Values estimated by a neural network for materials that may not exist (not calculations):

We ran ML-DFT (r2SCAN) on a neutral O vacancy in LaAgGeO4 [P4/nmm] (O-rich) and found that its E_form is 3.21 eV.
We ran ML-DFT (r2SCAN) on the V_Pt× defect in orthorhombic Sr₂GePtO₆ [Fddd] (Pt-rich conditions) and found that its E_form is 5.20 eV.
When a neutral Tl vacancy in LiTlNpS3 [Cmcm] (Tl-rich) is calculated with ML-DFT (r2SCAN), the E_form is 1.81 eV.
When a neutral Al vacancy in RuAl3 [P42/mnm] (Al-rich) is calculated with ML-DFT (r2SCAN), the E_form is 2.83 eV.
We ran ML-DFT (PBEsol) on the V_O× defect in monoclinic C₇H₅ClO₃ [P2₁/c] (O-rich conditions) and found that its E_form is 2.13 eV.
When the V_Ni× defect in triclinic Co₂Ni₁₃ [P1̄] (Ni-rich conditions) is calculated with ML-DFT (r2SCAN), the E_form is 1.45 eV.
We ran ML-DFT (r2SCAN) on the v_La× defect in tetragonal LaVN₂ [I4̄2d] (La-rich conditions) and found that its E_form is 2.96 eV.
We ran ML-DFT (r2SCAN) on the V_N× defect in monoclinic Li₂ScHfN₃ [P2/m] (N-rich conditions) and found that its E_form is 4.10 eV.
We ran ML-DFT (r2SCAN) on the V_Se× defect in rhombohedral Pd₃Se₂ [R32] (Se-rich conditions) and found that its E_form is 2.39 eV.
We ran ML-DFT (r2SCAN) on the V_O× defect in trigonal Dy₂O₂(CN₂) [P3̄m1] (O-rich conditions) and found that its E_form is 6.29 eV.
When the V_O× defect in cubic BaInO₃ [Pm3̄m] (O-rich conditions) is calculated with ML-DFT (r2SCAN), the E_form is -0.47 eV.
We ran ML-DFT (r2SCAN) on the V_O× defect in orthorhombic Sr₃Pb₂O₇ [Cmc2₁] (O-rich conditions) and found that its E_form is 2.00 eV.
We ran ML-DFT (r2SCAN) on a neutral Se vacancy in KSrYbInSbSe2 [R-3m] (Se-rich) and found that its E_form is 5.10 eV.
When a neutral La vacancy in LaTaNbRu2 [I-4m2] (La-rich) is calculated with ML-DFT (r2SCAN), the E_form is 4.06 eV.
When the V_As× defect in cubic Al₈As₇P [F4̄3m] (As-rich conditions) is calculated with ML-DFT (r2SCAN), the E_form is 4.51 eV.
We ran ML-r²SCAN+rVV10 on a neutral Ag vacancy in CsAgNi3Se4 [P6/mmm] (Ag-rich) and found that its E_form is 0.34 eV.